Predictions of a model fitted to DFT for materials that may not exist

Compound	Space group	Theory	Resistivity ρ at 300 K [μΩ cm]
TePtSe	#198	ML-DFT-r2SCAN	48
Zn5Sr	#191	ML-DFT-r2SCAN	16.2